Machine-learning estimates, not calculations

Within ML-predicted r²SCAN+rVV10, Fm-3m ZrB12(100) on I-42d SiO2(100) (remark: this method failed a lab check: work of separation) is found to have a work of separation of 1.99 J/m².
cubic Yb(111) grown on CsCl-type TmTl(111) was studied in ML-predicted r²SCAN+rVV10, where its work of separation equals 1.77 J/m².
Within ML-predicted r²SCAN+rVV10, monoclinic MoO2(10-1) grown on cubic LuPd(110) is found to have a work of separation of 2.76 J/m².
Within ML-predicted r²SCAN+rVV10, hexagonal Ta5N6(10-10) grown on bcc W(110) is found to have a work of separation of 4.49 J/m².